crystal  symmetry  functional  Debye temperature T_D [K]
Ba3(BO3)2  Pnnm  ML-DFT (r2SCAN)  299
orthorhombic KInHfS3  Cmcm  ML-DFT (r2SCAN)  234
tetragonal In5HfS2  I4/mmm  ML-r2SCAN+rVV10  206
Sc4PdAu2Al  R-3m  ML-DFT (r2SCAN)  275
orthorhombic NaEu4Al3V3GaN8  Pmm2  ML-DFT (r2SCAN)  447
orthorhombic RbYCdS3  Cmcm  ML-r2SCAN+rVV10  240
triclinic C12H12ScCl2N6  P-1  ML-r2SCAN+rVV10  280
tetragonal Al8Fe6Cu9Pb3  P4/mmm  ML-DFT (r2SCAN)  320